Surrogate-model predictions

With ML-r2SCAN+rVV10, we obtain for a Ru (10-11)/Ta2N (0001) stack a work per unit area to separate the interface into two free surfaces of 6.91 J/m^2. Calculations on Sr(001) on NbN(110) (rock salt structure) with ML-r2SCAN+rVV10 (remark: this method has passed no lab check, and failed one on pairs that react) yield a reversible work per unit area to separate the interface into two free surfaces of 2.31 J/m^2. Calculations on the interface between Ba (110) and ZnTiO3 (0001) (ilmenite type) with ML-r2SCAN+rVV10 (remark: this method failed a lab check: a work of adhesion's change between two substrates) yield a reversible work per unit area to separate the interface into two free surfaces of 1.76 J/m^2. With ML-r2SCAN+rVV10, we obtain for a Nb3Pt (110)/Ta2N (10-10) stack a work per unit area to separate the interface into two free surfaces of 4.71 J/m^2. With ML-r2SCAN+rVV10, we obtain for a Cu (111)/AgYTe2 (100) stack (remark: this method failed a lab check: work of separation) a work per unit area to separate the interface into two free surfaces of 1.33 J/m^2. Calculations on P63/mcm Zr5Si3(10-10) on Pnma NdScO3(100) with ML-r2SCAN+rVV10 (remark: this method failed a lab check: work of separation) yield a work per unit area to separate the interface into two free surfaces of 2.42 J/m^2. Calculations on Ta(110) on B2O3(01−11) (trigonal boria structure) with ML-r2SCAN+rVV10 (remark: this method failed a lab check: a work of adhesion's change between two substrates) yield a reversible work per unit area to separate the interface into two free surfaces of 1.01 J/m^2. Calculations on P-6m2 WC(10-10) on P4/mmm TiAl(101) with ML-r2SCAN+rVV10 yield a work per unit area to separate the interface into two free surfaces of 4.64 J/m^2. Calculations on Pm-3m ScPd3(110) on Fm-3m La(111) with ML-r2SCAN+rVV10 yield a work per unit area to separate the interface into two free surfaces of 3.62 J/m^2. With ML-r2SCAN+rVV10, we obtain for a Fe3Al2Si4 (010)/Cs2O (0001) stack (remark: this method failed a lab check: work of separation) a work per unit area to separate the interface into two free surfaces of 0.56 J/m^2. With ML-r2SCAN+rVV10, we obtain for the interface between TiN (001) and ZnGa2O4 (001) (spinel type) (remark: this method failed a lab check: a work of adhesion's change between two substrates) a reversible work per unit area to separate the interface into two free surfaces of 2.11 J/m^2. With ML-r2SCAN+rVV10, we obtain for a Co2Al9 (101)/TaSe3 (10-1) stack a work per unit area to separate the interface into two free surfaces of 0.88 J/m^2. Calculations on the interface between CuPd (110) and LiNbO3 (11−20) (lithium niobate type) with ML-r2SCAN+rVV10 (remark: this method failed a lab check: a work of adhesion's change between two substrates) yield a reversible work per unit area to separate the interface into two free surfaces of 0.94 J/m^2. With ML-r2SCAN+rVV10, we obtain for a K3Sb (0001)/LaYO3 (110) stack a work per unit area to separate the interface into two free surfaces of 0.8 J/m^2. With ML-r2SCAN+rVV10, we obtain for Fm-3m Ac(111) on Pm-3m ScPt3(110) a work per unit area to separate the interface into two free surfaces of 4.25 J/m^2. Calculations on a NbAu2 (10-10)/TiRe (100) stack with ML-r2SCAN+rVV10 yield a work per unit area to separate the interface into two free surfaces of 6.32 J/m^2.